Rough figures, taken from calculations and perturbed at random

## ferroelectric orthorhombic HfO2, complex formed by a Sr dopant on a Hf site and a Sc dopant on a Hf site (SrHf–ScHf)
approximate HSE results
charge-state transition level (0/−) referenced to the VBM: 0.67 eV